A fitted model's guesses (not first-principles results)

interface between WN and InGaAs2(001) by ML-r2SCAN -> interface energy per unit area -0.8 J m-2
Si0.51Ti0.19P0.18B0.12O2.03 glass by ML-r2SCAN+rVV10 (remark: a learned potential made the glass) -> mass density 2.4 g cm⁻³
In0.5W0.25Zr0.13Sn0.12O2 glass by ML-r2SCAN+rVV10 (remark: a learned potential made the glass) -> per-atom formation energy -2.2 eV per atom
crystalline HfMoN2 on amorphous Al2O3 with 4.5 O/nm² between them by ML-r2SCAN (remark: a learned potential made the glass) -> rigid work of separation 4.2 J m-2